At the ML-r2SCAN level, Y2Ni4AuAs3(100) [#115] shows a H adsorption energy (r2SCAN) of -0.74 eV.
At the ML-r2SCAN with HSE06 band edges level, AuGa on Si(001), with segregated Ag (remark: this method failed a lab check) shows an electron injection barrier of 0.61 eV.
At the ML model of a dielectric-dependent hybrid + spin-orbit coupling level, a β-Ga1.5In0.5O3/β-AlGaO3 heterostructure, pseudomorphic on β-Ga2O3(001) (remark: this method failed a lab check) shows a VBM of the first layer relative to the second layer of 0.24 eV.
At the ML-r2SCAN level, LaV3O9 [P63/m] shows a bulk modulus B of 28.1 GPa.
At the ML-HSE06 level, non-crystalline GaSbTeSe (atomic ratio Ga:Sb:Te:Se = 11:4:13:72) (remark: a learned potential made the glass) shows an estimated band gap excluding tail states of 1.61 eV.
At the ML-r2SCAN level, Ge5OSe4(11-20) [#194] shows a surface energy γ of 0.19 J m⁻².
According to ML-r2SCAN, Sc2AsO [#123] has an intrinsic resistivity at 300 K of 28.1 μΩ-cm.
According to ML-r2SCAN, ErZrN2 [R-3m] has a shear modulus of elasticity of 164 GPa.